Surrogate-model predictions

compound  symmetry  system  theory  result
wurtzite AlN  P63mc  Ga on Al's site next to I on N's site  estimated hybrid DFT (HSE06)  E_b (energy cost of separating the pair) for (Ga_Al-I_N)[0] from Ga_Al[0] + I_N[0] 0.48 eV
GaN  -  Na_Ga–Nb_Ga complex  estimated hybrid DFT (HSE06)  E_b (energy cost of separating the pair) for (Na_Ga-Nb_Ga)[1+] from Na_Ga[1-] + Nb_Ga[2+] 1.46 eV
ferroelectric orthorhombic HfO2  -  Y_Hf–Cr_i complex  ML-hybrid DFT (HSE06)  E_b (energy cost of separating the pair) for (Y_Hf-Cr_i)[1+] from Y_Hf[1-] + Cr_i[2+] 0.57 eV
rhombohedral LaAlO3  R-3c  As on O's site next to Zr on La's site  estimated hybrid DFT (HSE06)  E_b (energy cost of separating the pair) for (As_O-Zr_La)[4+] from As_O[3+] + Zr_La[1+] 0.55 eV
monoclinic ZrO2  P2_1/c, monoclinic  C_O–S_O complex  estimated hybrid DFT (HSE06)  E_b (energy cost of separating the pair) for (C_O-S_O)[6+] from C_O[6+] + S_O[0] 1.37 eV
anatase TiO2  -  B_Ti–W_Ti complex  ML-hybrid DFT (HSE06)  E_b (energy cost of separating the pair) for neutral pair from neutral constituents 2.92 eV
beta-Ga2O3  -  As_Ga–K_i complex  ML-hybrid DFT (HSE06)  E_b (energy cost of separating the pair) for (As_Ga-K_i)[1+] from As_Ga[0] + K_i[1+] 0.21 eV
zircon-type ZrSiO4  -  Fe_Si–P_O complex  ML-estimated hybrid DFT (HSE06)  E_b (energy cost of separating the pair) for (Fe_Si-P_O)[1+] from Fe_Si[1-] + P_O[2+] 2.49 eV
2H-MoS2  P63/mmc  Te on S's site next to W on Mo's site  surrogate hybrid DFT (HSE06)  E_b (energy cost of separating the pair) for neutral pair from neutral constituents -0.04 eV
corundum (Al2O3)  -  Fe_Al–Hf_Al complex  ML-estimated hybrid DFT (HSE06)  E_b (energy cost of separating the pair) for E_F at the VBM -0.8 eV
2H-WSe2  P6_3/mmc, hexagonal  C_W–Si_W complex  surrogate hybrid DFT (HSE06)  E_b (energy cost of separating the pair) for (C_W-Si_W)[2-] from C_W[1-] + Si_W[1-] 0.3 eV
InP  -  As_In–Cd_In complex  estimated hybrid DFT (HSE06)  E_b (energy cost of separating the pair) for E_F at midgap 0.6 eV